Estimates for ideal, clean interfaces

{"compound": "P63/mmc MnAs(10-10) on Ibam V6Si5(110)", "method": "surrogate r2SCAN+rVV10", "work per unit area to separate the interface into two free surfaces [J m-2]": 2.48}
{"compound": "Zr2Ni(211) on top of IrSb3(110)", "method": "surrogate r2SCAN+rVV10", "remark": "this method failed a lab check: work of separation", "work per unit area to separate the interface into two free surfaces [J m-2]": 3.15}
{"compound": "Fd-3m YPt2(111) on Fm-3m YH2(111)", "method": "surrogate r2SCAN+rVV10", "work per unit area to separate the interface into two free surfaces [J m-2]": 2.49}
{"compound": "Tl(0001) on LiTaO3(11−20) (lithium niobate structure)", "method": "surrogate r2SCAN+rVV10", "remark": "this method failed a lab check: a work of adhesion's change between two substrates", "reversible work per unit area to separate the interface into two free surfaces [J m-2]": 0.47}
{"compound": "LuMg(111) on top of Nb5N6(0001)", "method": "surrogate r2SCAN+rVV10", "work per unit area to separate the interface into two free surfaces [J m-2]": 3.98}
{"compound": "P63/mmc Ti(0001) on I4/mcm Pt3Ge(112)", "method": "surrogate r2SCAN+rVV10", "work per unit area to separate the interface into two free surfaces [J m-2]": 5.21}
{"compound": "NbPd3(101) on top of AlGaAs2(100) [zincblende (110)]", "method": "surrogate r2SCAN+rVV10", "remark": "this method failed a lab check: work of separation", "work per unit area to separate the interface into two free surfaces [J m-2]": 2.79}
{"compound": "Fe3Al(110) on top of Cu(110)", "method": "surrogate r2SCAN+rVV10", "work per unit area to separate the interface into two free surfaces [J m-2]": 3.45}
{"compound": "Rh2O3(001) on top of Ca2Nb2O7(110)", "method": "surrogate r2SCAN+rVV10", "work per unit area to separate the interface into two free surfaces [J m-2]": 1.03}
{"compound": "ScAl3(100) on top of MoSi2(001)", "method": "surrogate r2SCAN+rVV10", "work per unit area to separate the interface into two free surfaces [J m-2]": 2.63}
{"compound": "P63mc AlN(0001)B on P-3m1 Ge2As2Te5(0001)", "method": "surrogate r2SCAN+rVV10", "work per unit area to separate the interface into two free surfaces [J m-2]": 0.77}
{"compound": "Cu6Sn5(100) on top of TiCoSb(110)", "method": "surrogate r2SCAN+rVV10", "remark": "this method failed a lab check: work of separation", "work per unit area to separate the interface into two free surfaces [J m-2]": 2.22}
{"compound": "Pmc21 AlGaN2(100) [wurtzite (11-20)] on P63/mmc Zr2N2S(0001)", "method": "surrogate r2SCAN+rVV10", "work per unit area to separate the interface into two free surfaces [J m-2]": 1.97}
{"compound": "Rh(111) on BaO(001) (rock salt structure)", "method": "surrogate r2SCAN+rVV10", "remark": "this method failed a lab check: a work of adhesion's change between two substrates", "reversible work per unit area to separate the interface into two free surfaces [J m-2]": 1.13}
{"compound": "CaUO4(01-12) on top of Y3TaO7(110)", "method": "surrogate r2SCAN+rVV10", "work per unit area to separate the interface into two free surfaces [J m-2]": 1.82}
{"compound": "Fd-3m YPt2(110) on P42/mnm TaO2(110)", "method": "surrogate r2SCAN+rVV10", "work per unit area to separate the interface into two free surfaces [J m-2]": 2.15}